Estimates from a network trained on simulations.

Task: estimate the ML-r²SCAN result for ScPd in contact with AlGaN₂ (000-1).
Answer: interfacial energy γ 0.22 J/m²

Task: estimate the ML-r²SCAN result for YS in contact with AlP (001).
Answer: interfacial energy γ 0.42 J/m²

Task: estimate the ML-r²SCAN result for ScAg₄ in contact with AlGaAs₂ (001).
Answer: interfacial energy γ 0.31 J/m²

Q: What does ML-r²SCAN give for Hf2Ni on c-BN(001)?
A: The interfacial energy γ is 2.48 J/m².

Task: estimate the ML-r²SCAN result for Ca₅Si₃ in contact with CdTe (001).
Answer: interfacial energy γ -1.32 J/m²

Q: What does ML-r²SCAN give for Re₃B in contact with AlAs (110)?
A: The interfacial energy γ is 1.97 J/m².

Q: What does ML-r²SCAN give for Ti₃AlC₂ in contact with AlGaAs₂ (001)?
A: The interfacial energy γ is -0.41 J/m².

Task: estimate the ML-r²SCAN result for YSe on ZnTe(110).
Answer: interfacial energy γ -0.35 J/m²

Task: estimate the ML-r²SCAN result for RhSn2 on Si(001).
Answer: interfacial energy γ 0.70 J/m²

Task: estimate the ML-r²SCAN result for Er5Si3 on BAs(110).
Answer: interfacial energy γ -0.43 J/m²

Q: What does ML-r²SCAN give for Pd₂Si in contact with O-terminated diamond (001)?
A: The interfacial energy γ is -1.27 J/m².

Q: What does ML-r²SCAN give for Zn in contact with InGaP₂ (001)?
A: The interfacial energy γ is 0.42 J/m².

Task: estimate the ML-r²SCAN result for VFe in contact with 6H-SiC (0001).
Answer: interfacial energy γ 2.88 J/m²

Q: What does ML-r²SCAN give for BeCu in contact with GaSb (110)?
A: The interfacial energy γ is 1.19 J/m².

Q: What does ML-r²SCAN give for PdGa₅ in contact with Ge (111)?
A: The interfacial energy γ is 0.42 J/m².

Q: What does ML-r²SCAN give for Nb3Sn on AlAs(110)?
A: The interfacial energy γ is 0.90 J/m².

Task: estimate the ML-r²SCAN result for RhSi on AlGaN2(000-1).
Answer: interfacial energy γ 1.68 J/m²

Task: estimate the ML-r²SCAN result for YCu₅ in contact with 3C-SiC (110).
Answer: interfacial energy γ 1.83 J/m²

Task: estimate the ML-r²SCAN result for InBi in contact with 3C-SiC (001).
Answer: interfacial energy γ 1.73 J/m²

Task: estimate the ML-r²SCAN result for InP₃ in contact with InAs (110).
Answer: interfacial energy γ 0.79 J/m²

Q: What does ML-r²SCAN give for NbSi₂ in contact with AlGaSb₂ (001)?
A: The interfacial energy γ is 1.52 J/m².

Task: estimate the ML-r²SCAN result for Pt₃Si in contact with CdS (0001).
Answer: interfacial energy γ 0.92 J/m²

Task: estimate the ML-r²SCAN result for CaAu₅ in contact with H-terminated diamond (001).
Answer: interfacial energy γ 0.72 J/m²

Task: estimate the ML-r²SCAN result for ErS on GaN(0001).
Answer: interfacial energy γ 0.60 J/m²

Task: estimate the ML-r²SCAN result for TiCr₂ in contact with InGaAs₂ (001).
Answer: interfacial energy γ 0.27 J/m²

Q: What does ML-r²SCAN give for CaAg in contact with SiGe (001)?
A: The interfacial energy γ is -0.31 J/m².

Task: estimate the ML-r²SCAN result for YC₂ in contact with GaAs (110).
Answer: interfacial energy γ -0.22 J/m²

Task: estimate the ML-r²SCAN result for Ta₂Ni in contact with Si (111), with Mg segregation.
Answer: interfacial energy γ 0.24 J/m²

Task: estimate the ML-r²SCAN result for NiAs in contact with ZnSe (110).
Answer: interfacial energy γ 1.09 J/m²

Task: estimate the ML-r²SCAN result for HfH₂ in contact with AlN (000-1).
Answer: interfacial energy γ 2.06 J/m²

Q: What does ML-r²SCAN give for ErSb on CdS(0001)?
A: The interfacial energy γ is -1.28 J/m².

Q: What does ML-r²SCAN give for RuB2 on Cd2SeTe(001)?
A: The interfacial energy γ is 1.58 J/m².